| Formula | Space group | Theory | Energy of occupied surface states above the valence band maximum [eV] |
|---|---|---|---|
| Be4H24Se7SO24(101) surface | Cc, no. 9 | ML-r²SCAN+rVV10 | 0.337 |
| Sr3Al(CO3)F7(010) surface | Cmcm, no. 63 | ML-DFT-r2SCAN | 1.10 |